At the ML-r2SCAN+rVV10 level, amorphous 80.2In2O3-12.6SnO2-7.2ZnO (mol%) (remark: a learned potential made the glass) shows a Young's modulus of 110 GPa.

At the ML-r2SCAN+rVV10 level, amorphous 48.4ZnO-44.1SnO2-7.5Ga2O3 (mol%) (remark: a learned potential made the glass) shows a Young's modulus of 115 GPa.